Machine-learning estimates, not calculations

Pm-3n Nb3Pt (111)/Pmn2_1 Cu3PSe4 (010) interface / ML-r²SCAN+rVV10 (remark: this method failed a lab check: work of separation) / work of separation 3.66 J m⁻²
Pd (001)/fluorite-structured CoSi2 (111) stack / ML-r²SCAN+rVV10 (remark: this method has passed no lab check, and failed one on pairs that react) / work of separation 4.24 J m⁻²
Im-3m W(111) on P-3m1 ZrTe2(0001) / ML-r²SCAN+rVV10 / work of separation 1.66 J m⁻²
Cmc2_1 WP2 (010)/Pmmn Cu3Al (001) interface / ML-r²SCAN+rVV10 / work of separation 2 J m⁻²